Output of a DFT surrogate

When Zr2TiSnAu9 in P4/mmm is calculated with ML-r2SCAN meta-GGA, the width of the energy range where the principal components of Re ε differ in sign is 0.000 eV.
We ran ML-r2SCAN meta-GGA on CaNi2As2 in I4/mmm and found that its phonon free energy Fph(50 K) is 29.3 meV atom⁻¹.
When tetragonal CdBeSi2P4 in I-42m, No. 121 (at 300 K) is calculated with ML-r2SCAN meta-GGA, the lattice thermal conductivity is 24.4 W m⁻¹ K⁻¹.
We ran ML-r2SCAN meta-GGA on Cu3Zn3Ga in Imm2 and found that its Curie-Weiss temperature θCW is 124 K.
When trigonal CoInScO6 in P-31c, No. 163 (at 300 K) is calculated with ML-r2SCAN meta-GGA, the lattice thermal conductivity κl in the c direction is 8.1 W m⁻¹ K⁻¹.
When cubic Mn4TaTi in F-43m, No. 216 is calculated with ML-r2SCAN meta-GGA, the interband ε2 at 3 eV is 20.2.
We ran ML-HSE06 hybrid DFT on tetragonal Sr4Sb2O (001) in I4/mmm, No. 139 (from the bulk band edges) and found that its electron affinity is 2.40 eV.
We ran ML-r2SCAN meta-GGA on cubic Lu5AgS8 in F-43m, No. 216 and found that its e⁻ polaron binding energy is 52 meV.